Estimates, from a fitted model

Columns: ML-estimated bulk modulus [GPa]; ML-estimated melting temperature [K]
PbGa2Ge2O8, 71, 1400
Cs0.83Fe0.86Mg0.86Se2, 24.9, 1300
Cs0.86Ni1.6C0.4F6, 39.1, 1000
YbRu4P12 (Im-3), 174, 1700
RbEu(FeP)4, 62, 1500
Y2Ge4CN6, 113, 1500
Zn0.9Be0.1Te, 53, 1400
Mg4CN4, 92, 1500
Ta2Zn2H8C2N2O7, 40.6, 880
Ca1.7Mg0.987Fe0.01Mn0.002C1.301O6, 97, 1500
CaGeS3, 39.7, 1100
Er2Te2SO10, 63, 1300
SrPd2O2(AsO4)2, 64, 1300
NRh, 285, 1700
Be0.16Zn0.84Te, 53, 1400
Hf2Sb12As7, 57, 920